Estimates for ideal, clean interfaces

{"compound": "Cmcm ZrGe2(001) on P63/mmc NiSb(10-10)", "method": "ML-predicted r²SCAN+rVV10", "interfacial work of separation [J m⁻²]": 1.4}
{"compound": "C222₁ Y₃TaO₇(100) covered by Pm3̄m YbIn(110)", "method": "ML-predicted r²SCAN+rVV10", "remark": "this method failed a lab check: work of separation", "interfacial work of separation [J m⁻²]": 1.6}